A fitted model's guesses.

[ML-HSE06] Sn4Se3S (space group Pm): predicted least direct gap = 1.35 eV
[ML-r2SCAN+U] Ni2InAlO5 (space group P2/c): predicted least direct gap = 2.44 eV
[ML-HSE06] Ag3Li3CrBr8 (space group C2/m): predicted least direct gap = 2.23 eV
[ML-r2SCAN+rVV10] Fr2Tl2PbCl2F12 (space group Cm): predicted least direct gap = 2.37 eV
[ML-r2SCAN+rVV10] UB6O12 (space group R-3): predicted least direct gap = 2.46 eV
[ML-r2SCAN] YNb(PO4)2(CrO4) (space group Cc): predicted least direct gap = 1.84 eV
[ML-r2SCAN+U] BaCa2Mo3O12 (space group P21/c): predicted least direct gap = 4.29 eV
[ML-HSE06] SrCaPb2O6 (space group C2/c): predicted least direct gap = 2.51 eV
[ML-r2SCAN0] Lu6Y4Te15 (space group R-3c): predicted least direct gap = 2.35 eV
[ML-HSE06] CuBrI (space group Cmc21): predicted least direct gap = 1.42 eV
[ML-HSE06] C2H8N4O4Se (space group P-1): predicted least direct gap = 5.72 eV
[ML-HSE06] tetragonal Ruddlesden–Popper Ca3Mn2O7: predicted least direct gap = 2.64 eV